| Crystal | Theory | Remark | Electron barrier [eV] |
|---|---|---|---|
| a-Y₂Hf₂O₇/single-layer WSe₂ interface | ML-r²SCAN with hybrid band edges | a learned potential made the glass; this method failed a lab check | 2.30 |
| amorphous Sc0.9Al0.1O1.5 on Si3Ge | ML-r²SCAN with hybrid band edges | a learned potential made the glass; this method failed a lab check | 1.92 |
| amorphous Y0.6Hf0.4Te1.7 on GaN | ML-r²SCAN with hybrid band edges | a learned potential made the glass; this method failed a lab check | 0.99 |
| amorphous La0.9Tm0.1O1.5 on GaN | ML-r²SCAN with hybrid band edges | a learned potential made the glass; this method failed a lab check; 4f levels left out | 1.66 |
| a-Hf₀.₈B₀.₂O₁.₉/single-layer MoS₂ interface | ML-r²SCAN with hybrid band edges | a learned potential made the glass; this method failed a lab check | 2.36 |
| a-MgSiO₃/GaN interface | ML-r²SCAN with hybrid band edges | a learned potential made the glass; this method failed a lab check | 3.03 |
| a-Al₂Ca₂O₅/InP interface | ML-r²SCAN with hybrid band edges | a learned potential made the glass; this method failed a lab check | 2.66 |
| a-Zr₀.₈Ti₀.₂O₁.₂₂N₀.₅₂/GaN interface | ML-r²SCAN with hybrid band edges | a learned potential made the glass; this method failed a lab check | 0.45 |
| a-Al₀.₆Ge₀.₄O₁.₇/GaN interface | ML-r²SCAN with hybrid band edges | a learned potential made the glass; this method failed a lab check | 1.88 |
| amorphous Ti0.6Ca0.4O1.6 on 4H-SiC | ML-r²SCAN with hybrid band edges | a learned potential made the glass; this method failed a lab check | -0.27 |
| a-NiO/GaN interface | ML-r²SCAN with hybrid band edges | a learned potential made the glass; this method failed a lab check | 1.43 |
| amorphous Sr0.6Si0.4O1.4 on 4H-SiC | ML-r²SCAN with hybrid band edges | a learned potential made the glass; this method failed a lab check | 0.97 |
| a-Si₀.₉Ta₀.₁O₁.₂₅N₀.₅₃/InAlAs₂ interface | ML-r²SCAN with hybrid band edges | a learned potential made the glass; this method failed a lab check | 2.24 |
| a-Tb₀.₉Y₀.₁O₁.₅/GaN interface | ML-r²SCAN with hybrid band edges | a learned potential made the glass; this method failed a lab check; 4f levels left out | 1.23 |
| a-Dy₀.₉Al₀.₁O₁.₀₉N₀.₂₇/SiGe₃ interface | ML-r²SCAN with hybrid band edges | a learned potential made the glass; this method failed a lab check; 4f levels left out | 1.84 |
| amorphous Lu2Ti2O7 on 4H-SiC | ML-r²SCAN with hybrid band edges | a learned potential made the glass; this method failed a lab check | -0.16 |
| a-Zr₀.₆Hf₀.₄O₂/4H-SiC interface | ML-r²SCAN with hybrid band edges | a learned potential made the glass; this method failed a lab check | 0.50 |
| a-Hf₀.₆Sm₀.₄O₁.₈/single-layer WS₂ interface | ML-r²SCAN with hybrid band edges | a learned potential made the glass; this method failed a lab check; 4f levels left out | 2.63 |
| amorphous Mg0.8Ge0.2O1.2 on InP | ML-r²SCAN with hybrid band edges | a learned potential made the glass; this method failed a lab check | 1.91 |
| a-Al₀.₈Ba₀.₂O₁.₅/Ge interface | ML-r²SCAN with hybrid band edges | a learned potential made the glass; this method failed a lab check | 2.88 |
| a-TaO₁.₈₂N₀.₄₅/GaN interface | ML-r²SCAN with hybrid band edges | a learned potential made the glass; this method failed a lab check | 0.81 |
| a-Ho₀.₈Hf₀.₂O₁.₆/4H-SiC interface | ML-r²SCAN with hybrid band edges | a learned potential made the glass; this method failed a lab check; 4f levels left out | 0.07 |
| amorphous Lu0.6Si0.4O1.7 on monolayer MoS2 | ML-r²SCAN with hybrid band edges | a learned potential made the glass; this method failed a lab check | 2.97 |
| a-TmLaO₃/GaN interface | ML-r²SCAN with hybrid band edges | a learned potential made the glass; this method failed a lab check; 4f levels left out | 1.61 |